Output of a DFT surrogate for possibly hypothetical materials.

With ML-r²SCAN with HSE06 band edges, we obtain for the interface between PdGa5 and ZnO(10-10) (remark: this method failed a lab check) a barrier height ΦBn of -0.08 eV.
With ML-r²SCAN, we obtain for a NaAg4F5(501) slab (I4/m) (from the bulk band edges) a valence band maximum below the vacuum level of 5.92 eV.